Estimates, from a fitted model

Columns: ML-estimated band gap energy [electronvolts]; ML-estimated static dielectric constant; ML-estimated incompressibility [GPa]; ML-estimated characteristic Debye temperature [kelvins]; ML-estimated formation energy [eV/atom]
Yb2FeP4S10 is 1.36, 13.0, 30.7, 240, -0.85
Tl₂Cu₂S₄Ti is 1.64, 14.2, 42.1, 214, -0.74
CeH₁₂Se₂C₅I₃ is 2.20, 5.0, 11.9, 173, -0.27
monoclinic Ag₀.₂Na₁.₈CdGe₂S₆ (space group Cc) is 2.75, 8.8, 29.5, 227, -0.77
Sr2ZnO2Mn0.05Cu1.95Se2 is 2.12, 17.9, 72, 258, -1.68
Ge₂TeH₆ is 3.52, 6.4, 9.4, 182, 0.08
KMnVS₄ is 1.19, 9.8, 21.0, 220, -1.08
Mg₂Hg₀.₁₇Cd₀.₀₃B₂S₅.₂ is 3.27, 8.7, 46.4, 343, -1.00
CsBa2Y5Te2Se8 is 1.85, 13.7, 43.4, 209, -2.07
Cs2AgPS4 is 2.77, 7.6, 17.1, 150, -0.93
KBaAs is 1.03, 14.6, 26.0, 183, -0.94
VBi(SeS₄)₂ is 1.19, 12.5, 18.2, 186, -0.32
Y₆Al₅B₃Te₉S₁₂ is 1.89, 12.0, 40.4, 230, -1.31
GeS₁.₈₈Te₀.₁₂ is 2.84, 8.2, 20.0, 217, -0.42
Ca2ZnMoO6 is 2.73, 27.0, 141, 467, -2.60
Rb₂AgBr₂I is 3.35, 6.7, 15.7, 123, -1.43
Zn₀.₆Mn₀.₄O is 3.08, 11.7, 137, 436, -1.90
Ce0.9La0.1O1.915 (space group Fm-3m) is 3.21, 24.0, 195, 449, -3.80
NaTi₂Cu₃O₆ is 2.29, 18.7, 119, 434, -2.12
HfSb0.8As0.2F7 is 5.38, 9.5, 24.6, 218, -3.14
Sr₁₈FeS₁₅Cl₈ is 2.76, 9.2, 48.8, 285, -2.46
tetragonal Sr₂ZnWS₆ (space group I4/m) is 1.79, 17.5, 57, 245, -1.38
KNb₃Se₈ is 0.74, 18.4, 31.2, 173, -0.91
In0.9Sb1.1Se0.15 is 0.34, 22.1, 46.6, 195, -0.18
AgCdNbSe₀.₂S₃.₈ is 1.69, 14.8, 52, 216, -0.74
Ca2Lu2Ag10GeTe12 is 0.72, 16.2, 42.5, 157, -0.60
Nb₂Cu₂O₇ is 2.49, 16.5, 87, 396, -2.11
Sb2S0.1Se2.9 is 1.16, 83, 29.7, 174, -0.26
Rb₂ZrCl₄Br₁.₉₉H₀.₀₁ is 3.78, 8.6, 13.9, 159, -2.14
MgLiPSe₄ is 2.35, 9.2, 30.8, 228, -0.84
Rb₆Eu₃Ga₂S₉ is 2.03, 8.3, 27.3, 197, -1.66
NiS₁.₉Se₀.₁ is 0.46, 12.5, 89, 413, -0.42